Formula & Symmetry & Case & Functional & Remark & Result \\
\hline
tetragonal NbP(101) deposited on BaPtF$_6$(10$\bar{1}$0) (R$\bar{3}$) & - & - & ML-r2SCAN+rVV10 with HSE06 band edges & this method failed a lab check & Schottky barrier Φ$_n$ 1.16 eV \\
monoclinic Mn$_6$Re$_2$Ir$_2$N$_3$ (manganese rhenium iridium nitride) & P2$_1$/m & vacancy-mediated nitrogen self-diffusion, path: the easiest & ML-r2SCAN on a learned potential's paths & - & migration barrier 2.09 eV \\
Pb(001) in contact with spinel-type ZnAl$_2$O$_4$(001) & - & - & ML-r2SCAN+rVV10 with HSE06 band edges & - & Schottky barrier Φ$_n$ 2.37 eV \\
Al0.125Ga0.875As/In0.125Al0.875As0.375P0.625 on AlP(001) & - & - & ML-HSE06 + spin-orbit coupling & this method failed a lab check & conduction band lineup (In$_{0.125}$Al$_{0.875}$As$_{0.375}$P$_{0.625}$ measured from Al$_{0.125}$Ga$_{0.875}$As) -0.45 eV \\